Estimates, from a fitted model

# ML-estimated lattice constant c [Å]; ML-estimated enthalpy of formation [eV/atom]; ML-estimated Young's modulus [GPa]
Fe2SO [P4/nmm]: 6.82 -0.94 96
KIO2 [P42/ncm]: 9.67 -1.07 29.8
RbZnH3 [P63/mmc]: 9.35 -0.23 29.5
Au3OsBr3F6 [P6_3/m]: 8.87 -0.93 18.8
Mn1.6Co1.4Ge [P6_3/mmc]: 5.21 -0.26 213
Zn2In2Se5 [R3m]: 33.71 -0.69 49.6
Co3Fe2Sn4 [P6_3/mmc]: 6.82 -0.07 165
LaCuAsO [P4/nmm]: 8.26 -1.95 108
PbBr0.12I0.88F [P4/nmm]: 9.55 -1.51 30.4
Ba3CaCo2O9 [P6_3/mmc]: 12.25 -2.29 107
Rb2Cd2C6S6N6O3 [P6_3cm]: 10.90 -0.27 14.3
In0.8Pb0.2 [I4/mmm]: 7.12 -0.04 16.8
Br(SiPt)2 [I4/mmm]: 11.67 -0.62 100
Eu4As2S [I4/mmm]: 14.31 -1.68 71
Er2V3Ga4 [P4_12_12]: 6.45 -0.45 158
KNbCl6 [R-3]: 15.85 -1.65 16.8
SrTe0.9Co1.1As2 [I4/mmm]: 13.01 -0.75 75
LuGaCo4 [P6/mmm]: 3.874 -0.33 157
Nd4InPS9 [P4_32_12]: 8.25 -1.75 73
FeMnP0.54Si0.46 [P-62m]: 4.367 -0.48 225
Pb2Sc0.7Nb1.3O6 [R3m]: 10.88 -2.45 122
Re0.7Ru0.3 [P63/mmc]: 6.75 -0.10 479
TiB2Au2 [I4/mmm]: 9.09 -0.38 210
Si4Sn2Pt7 [R-3m]: 16.34 -0.58 148
La3TiP5 [P6_3/mcm]: 7.22 -1.48 121
ZrVBS [P63/mmc]: 10.78 -1.21 287
Mo2CdC [P6_3/mmc]: 13.09 -0.04 228
Cu2CdGe0.3Sn0.7Se4 [I-42m]: 11.80 -0.43 58
Dy2Mn2Mg [P4/mbm]: 4.892 -0.09 69
Na0.2Li0.8Al0.3Co0.5Ni0.2O2 [R-3m]: 19.26 -2.08 200
SmCu2Si2 [I4/mmm]: 10.19 -0.60 181
NiBi2O4 [P4_2/mbc]: 6.78 -1.28 74